A fitted model's guesses for materials that may not exist (not simulated directly)

ML-r²SCAN+rVV10 with HSE06 band edges predicts that a Fm-3m Na2Se(111)/F-43m AgI(111)B stack has a valence offset (film less substrate) of 0.03 eV.

ML-r2SCAN gives the a-SiO2/a-HfO2 interface with Ho–Ca oxide interlayer (cation ratio 75:25) (remark: a learned potential made the glass; this method failed a lab check; the HfO2 is largely crystalline) a threshold shift of -0.503 V.

ML-r²SCAN on a learned potential's paths gives O vacancy diffusion in Mg6SiO8 (Fm-3m, No. 225) (ion charge: -2, path: the easiest) a migration barrier of 2.12 eV.

ML-r²SCAN+rVV10 gives C10H28ClN5O11S (C2, No. 5) a hole mass of 20.0 m_e.

ML-r2SCAN predicts that the (01-1) surface of ZnGa7Al4 (P-1) has a work function of 4.15 eV.

ML-r²SCAN+rVV10 gives 1L-arsenene supported on Ru(10-11) a unrelaxed work of separation of 2.89 J/m².

ML-r²SCAN with HSE06 band edges gives RhPb2 on ZnO(0001) (remark: this method failed a lab check) an electron barrier of -0.53 eV.

ML-r²SCAN+rVV10 gives C20H14ClN (P-1, No. 2) a hole mass of 8.3 m_e.